According to ML-r²SCAN, Sr2TlSbO6 (No. 225) (300 K) has a phonon frequency at which cumulative κ_lat reaches 90% of the total of 316 cm⁻¹.